Surrogate-model predictions (not first-principles results).

[ML-r2SCAN meta-GGA] Be₂ZnWN₄ (space group Pmn2₁): r2SCAN-calculated gap in the absence of spin-orbit effects = 3.31 eV
[ML-r2SCAN meta-GGA] kesterite Ag₂ZnGeSe₄: r2SCAN-calculated gap in the absence of spin-orbit effects = 0.70 eV
[ML-r2SCAN meta-GGA] Sr₂BaSb₂ (space group P2₁/c): r2SCAN-calculated gap in the absence of spin-orbit effects = 1.33 eV
[ML-r2SCAN meta-GGA] Mg4Te3Br2 (space group I-4m2): r2SCAN-calculated gap in the absence of spin-orbit effects = 2.95 eV